## orthorhombic CaTi3Cr2S10 [Pmmn, No. 59]
ML-r2SCAN meta-GGA results
remark: without LO-TO splitting
highest-frequency Γ mode without LO–TO splitting: 417 1/cm

## InSeS [Cmcm]
ML-r2SCAN+rVV10 results
remark: without LO-TO splitting
highest-frequency Γ mode without LO–TO splitting: 321 1/cm

## Ag2TiWO6 [R3]
ML-r2SCAN meta-GGA results
remark: without LO-TO splitting
highest-frequency Γ mode without LO–TO splitting: 866 1/cm

## YSc3Ga4 [P4/mmm]
ML-r2SCAN meta-GGA results
remark: without LO-TO splitting
highest-frequency Γ mode without LO–TO splitting: 240 1/cm

## tetragonal Li2MgSiS4 [I-42m, No. 121]
ML-r2SCAN meta-GGA results
remark: without LO-TO splitting
highest-frequency Γ mode without LO–TO splitting: 501 1/cm

## tetragonal LiTl2CuSe4 [I-4, No. 82]
ML-r2SCAN+rVV10 results
remark: without LO-TO splitting
highest-frequency Γ mode without LO–TO splitting: 346 1/cm

## monoclinic Y15Ag4Bi3Pt2 [Cm, No. 8]
ML-r2SCAN meta-GGA results
remark: without LO-TO splitting
highest-frequency Γ mode without LO–TO splitting: 183 1/cm

## C8H8O3S [C2/m]
ML-r2SCAN meta-GGA results
remark: without LO-TO splitting
highest-frequency Γ mode without LO–TO splitting: 3308 1/cm

## ZnBe2Te3 [Cc]
ML-HSEsol results
remark: without LO-TO splitting
highest-frequency Γ mode without LO–TO splitting: 491 1/cm

## triclinic SmNbO3(TeO3) [P-1, No. 2]
ML-r2SCAN meta-GGA results
remark: without LO-TO splitting
highest-frequency Γ mode without LO–TO splitting: 869 1/cm

## monoclinic Rb5SnAuO5F2 [P21/m, No. 11]
ML-r2SCAN meta-GGA results
remark: without LO-TO splitting
highest-frequency Γ mode without LO–TO splitting: 688 1/cm

## monoclinic Sr2Ni2Ge [C2/c, No. 15]
ML-r2SCAN meta-GGA results
remark: without LO-TO splitting
highest-frequency Γ mode without LO–TO splitting: 225 1/cm

## rhombohedral Al10Zn5Se2O18 [R3m, No. 160]
ML-r2SCAN meta-GGA results
remark: without LO-TO splitting
highest-frequency Γ mode without LO–TO splitting: 829 1/cm

## Mg4MnGa2RhO16 [P-62m]
ML-r2SCAN meta-GGA results
remark: without LO-TO splitting
highest-frequency Γ mode without LO–TO splitting: 841 1/cm

## monoclinic AgPd2F5 [C2/m, No. 12]
ML-r2SCAN meta-GGA results
remark: without LO-TO splitting
highest-frequency Γ mode without LO–TO splitting: 517 1/cm

## orthorhombic Ga3O4 [Pnnm, No. 58]
ML-r2SCAN meta-GGA results
remark: without LO-TO splitting
highest-frequency Γ mode without LO–TO splitting: 787 1/cm

## hexagonal SrAl2O4 [P6322, No. 182]
ML-r2SCAN meta-GGA results
remark: without LO-TO splitting
highest-frequency Γ mode without LO–TO splitting: 939 1/cm

## triclinic Fr3Mo4O4(VO4)3 [P1, No. 1]
ML-r2SCAN+U results
remark: without LO-TO splitting
highest-frequency Γ mode without LO–TO splitting: 877 1/cm

## trigonal Ag2GeAsSe4 [P3, No. 143]
ML-r2SCAN meta-GGA results
remark: without LO-TO splitting
highest-frequency Γ mode without LO–TO splitting: 267 1/cm

## SrNb2O6 [Pbam]
ML-r2SCAN meta-GGA results
remark: without LO-TO splitting
highest-frequency Γ mode without LO–TO splitting: 872 1/cm

## hexagonal SrNb4O11 [P6322, No. 182]
ML-r2SCAN meta-GGA results
remark: without LO-TO splitting
highest-frequency Γ mode without LO–TO splitting: 886 1/cm

## monoclinic Hf2CrInAg2S8 [P2/m, No. 10]
ML-r2SCAN meta-GGA results
remark: without LO-TO splitting
highest-frequency Γ mode without LO–TO splitting: 365 1/cm

## orthorhombic IrMoSe4 [Immm, No. 71]
ML-r2SCAN meta-GGA results
remark: without LO-TO splitting
highest-frequency Γ mode without LO–TO splitting: 296 1/cm

## monoclinic CuSn2As3 [Cc, No. 9]
ML-r2SCAN+rVV10 results
remark: without LO-TO splitting
highest-frequency Γ mode without LO–TO splitting: 247 1/cm